HfAg(111) (Cmcm) by ML-r²SCAN => WF 4.17 eV
Mg$_2$TiPd$_3$(02-27) (R-3m) by ML-r²SCAN => WF 3.95 eV
TiNiPt$_6$(101) (P4/mmm) by ML-r²SCAN => WF 4.93 eV
LaV2AsSeS3 (Im-3), (100) surface by ML-r²SCAN+rVV10 => WF 4.86 eV
Mg$_2$MnAlB$_8$(100) (P2$_1$/m) by ML-r²SCAN => WF 4.06 eV
Hf$_2$TeBr$_2$(0001) (P6$_3$/mmc) by ML-r²SCAN+D4 => WF 3.09 eV
SrLiNiH$_3$Rh(10-12) (P-6m2) by ML-r²SCAN => WF 3.16 eV
NiTa$_5$B$_2$(100) (I4/mcm) by ML-r²SCAN => WF 4.17 eV